According to ML-r2SCAN+rVV10, CaV2O2F8 (space group C2/m) has a shear modulus G of 13.2 GPa. According to ML-DFT-r2SCAN, amorphous SiO2/HfO2 with an oxide layer of 50% Sr and 50% Zr (remark: a learned potential made the glass; this method failed a lab check; the HfO2 is largely crystalline) has a ΔVth of -0.695 V. At the ML-DFT-r2SCAN level, hexagonal YAgSn (space group P6₃mc) shows an intrinsic resistivity at 300 K of 30.8 μΩ cm. According to ML-DFT-r2SCAN, monoclinic BaCaMn₂P₂N (space group C2/m) has a predicted bandgap of 0.00 eV. At the ML-r2SCAN+rVV10 with HSE06 band edges level, the lithium gallate (100) (β-NaFeO2 type)/Pt₃Sn (111) interface shows an electron Schottky barrier of 2.27 eV. According to ML-DFT-r2SCAN, the (201) surface of HfGeAs (space group P4/nmm) has an energy of hydrogen adsorption with the regularized-restored SCAN (r²SCAN) functional of -0.45 eV. According to ML-DFT-r2SCAN, rhombohedral ZnBe₃WN₄ (space group R3m) has a K0 of 243 GPa. According to ML-r2SCAN and r2SCAN+rVV10, tetragonal AuGaSe₂ (space group I4̄2m) has an ε(0) of 9.5. According to ML-DFT-HSE06, monoclinic Na₂Cu₄S₃ (space group C2/m) has a predicted bandgap of 0.66 eV. According to ML-r2SCAN+rVV10 with HSE06 band edges, P63/mcm Hf5Ge3(10-10) on C2/m Lu2Si2O7(110) (remark: this method failed a lab check) has an electron Schottky barrier of 1.37 eV. According to ML-B3LYP, triclinic Ba₂Hf₂SiO₉ (space group P1) has a high-frequency dielectric constant of 3.31. At the ML-r2SCAN+rVV10 level, 91HfO₂-5BaO-4WO₃ glass (mol%) (remark: a learned potential made the glass) shows a mass density (ρ) of 9.04 g/cm^3.